Machine-learning estimates, not calculations

According to ML-r2SCAN, V_Sc-mediated Ta_Sc diffusion in bixbyite scandium oxide (q = -1) has a migration barrier of 3.22 eV.